Machine-learning estimates, not calculations

Calculations on the 1NN complex of Fe occupying one W site with an extra N atom between lattice sites in 2H-WS2 with ML-HSE06 yield a binding energy (positive if they attract) (between neutral defects) of 0.47 eV. With estimated HSE06, we obtain for Li in place of one Si atom paired with a Fe atom at an interstitial site in c-Si a binding energy (attraction positive) for Li_Si(-1) + Fe_i(+1) → Li_Si–Fe_i(0) of 1.49 eV.